{"formula": "As2In3Rh9Y3", "sg": "P-62m", "xc": "ML-r²SCAN", "plasma energy [eV]": 2.84}
{"formula": "BeCa on top of a-HfO2", "xc": "ML-r²SCAN", "remark": "a learned potential made the glass; this method failed a lab check", "Φm,eff [eV]": 3.24}
{"formula": "rubidium silicide (RbSi)", "sg": "I4_1/acd", "xc": "ML-r²SCAN", "valence-band hole effective mass [m₀]": 1.73}
{"formula": "amorphous SiO2/HfO2 with an oxide layer of 50% Ba and 50% Lu", "xc": "ML-r²SCAN", "remark": "a learned potential made the glass; this method failed a lab check; the HfO2 is largely crystalline", "Vth change [V]": -0.869}